Approximate values: calculated results with some random noise added.

The table lists the approximate DFT-HSE06 segregation energy (from the interior of Si0.75Ge0.25) for interstitial lithium at the interface of Si0.75Ge0.25 grown on (001)-oriented silicon (1.69×10¹⁴ per cm²) (remark: the alloy is an ordered stand-in) as about -0.07 eV.
Entry for H as an interstitial at the interface of Al0.25Ga0.75As on GaAs(001) (1.56×10¹⁴ per cm²): approximate DFT-HSE06 segregation energy (from the interior of Al0.25Ga0.75As) = about -0.1 eV.
For arsenic occupying Ge or Si lattice sites at the interface of Si0.5Ge0.5 on (110)-oriented silicon (0.6×10¹⁴ per cm²) (remark: the alloy is an ordered stand-in), the segregation energy (from the interior of Si) expected from approximate DFT-r2SCAN is 0.0 eV.
This section concerns Sn incorporated on Ge or Si sites at the boundary between the Ge layer and the underlying Si(110) (0.8×10¹⁴ per cm²), whose segregation energy (from the interior of Si) in approximate DFT-r2SCAN is about 0.0 eV.
